Estimates from a network trained on simulations for possibly hypothetical materials.

an ML model of a learned potential predicts that amorphous Si71Ta29 oxynitride with 6% N has a density of 3.67 g/cm³. an ML model of a learned potential predicts that melt-quenched amorphous Te0.66Si0.18Ge0.1Ga0.06 has a density of 4.70 g/cm³.